These calculated values have been blurred a little, so none is exact

HfZrO4 in Pc, Y_Zr-Y_Hf associate, ordered alloy structure | approximate hybrid DFT (HSE06) (remark: the host may rearrange around Y_Hf–Y_Zr(+1)) | donor level (1+/0) above Ev 0.18 eV
monoclinic HfO2, Li_i-Sc_Hf associate | approximate hybrid DFT (HSE06) (remark: some electrons of Sc_Hf–Li_i(-1) may be the host's own) | acceptor level (0/1-) above Ev 5.4 eV
zinc-blende SiC, V_C-P_Si associate | approximate hybrid DFT (HSE06) | triple donor level (3+/2+) above Ev 1.15 eV